ML-r2SCAN gives the (110) surface of AlTa2N (I4/mmm) a vacuum work function of 3.91 eV. ML-r2SCAN+rVV10 predicts that bilayer InAgBr₄ (remark: this method failed a lab check) has a work of adhesion (Wad) of 0.203 J/m².